Rough figures, taken from calculations and perturbed at random.

In the case of a Sr dopant on a La site (Sr$_\text{La}$) in rhombohedral perovskite AlLaO$_3$, the transition level below conduction band (0/-1) from approximate HSE06 is about 4.7 eV.
The value we adopt for the approximate HSE06+SOC hole barrier from the first layer into the second of the CdSe$_{0.4375}$S$_{0.5625}$/Zn$_{0.1875}$Mg$_{0.8125}$S$_{0.625}$Te$_{0.375}$ heterojunction, (001) orientation, at the in-plane lattice constant of InP is -0.6 eV.
Checked the approximate HSE06 metastable transition level below conduction band (+3/+2) for a vacancy–vacancy defect pair (V$_\text{O}$–V$_\text{O}$) in hexagonal GeO$_2$ (remark: v_O–v_O(+2) may not be converged) and got 3.8 eV.
For the upper bound on the migration barrier (in all three dimensions) of O-vacancy-assisted migration of O-site N in β-Ga$_2$O$_3$ (q=-1), approximate r2SCAN yields about 4.59 eV.
In the case of the Ge/Si(001) heterostructure with an interfacial Ge or Si atom replaced by S (1.69 x 10^14 cm^-2), the segregation energy (from the interior of Si) from approximate r2SCAN is about 0.01 eV.
If approximate r2SCAN is used for Ar hopping between interstitial positions in zinc-blende GaSb (q=0), the resulting migration barrier (in all three dimensions) is about 0.97 eV.
As for a C–B defect pair (C$_\text{N}$–B$_\text{Al}$) in w-AlN (remark: B_Al–C_N(+5) has rearranged away from the named sites; B_Al–C_N(+5) may not be converged; B_Al–C_N(+3) has rearranged away from the named sites), the transition level above valence band (+5/+3) with approximate r2SCAN comes out at about 0.14 eV.
Using approximate r2SCAN, we find that the lowest energy found relative to the nearest pair (charge -2, 4.01 Å apart) for an In–In defect pair (In$_\text{Ge}$–In$_\text{Ge}$) in diamond-cubic Ge (Fd$\bar{3}$m, No. 227) is -0.4 eV.
For the migration barrier (within the (0 0 1) plane) of P hopping between interstitial positions in hexagonal BN (q=+1, unpaired electrons: 2), approximate HSE06 yields 0.10 eV.
The approximate r2SCAN result for the partition energy (inside AlN less inside GaN) of H_i at the AlN/GaN(0001) heterointerface (2.85 x 10^14 cm^-2) is about 0.00 eV.
Estimated binding energy (positive if they attract) (C_O(+4) + H_i(+1) → C_O–H_i(+5)) for C on O's site next to interstitial H in bixbyite In2O3 (Ia-3) (remark: the host may rearrange around C_O–H_i(+5); C_O–H_i(+5) may not be converged; the host may rearrange around C_O(+4)) (approximate r2SCAN): -0.66 eV.
Within approximate r2SCAN+rVV10 with HSE06 band edges, the hole barrier from the lower sheet into the upper for In2Se3-tet on MgAl2Se4 (remark: this method failed a lab check: barrier for holes) comes to -0.02 eV.
In approximate r2SCAN, the upper bound on the migration barrier (in all three dimensions) associated with Zr migration by the interstitial mechanism in ZnO (P63mc, wurtzite, charge +4) (remark: In r2SCAN another form that isn't compact lies up to 0.4 eV below the one that the barrier counts from) is 1.17 eV.
System: Ge-vacancy-assisted migration of Ge-site Sn in rutile GeO$_2$ (q=-4); functional: approximate r2SCAN; migration barrier (along [0 0 1]): 2.9 eV.
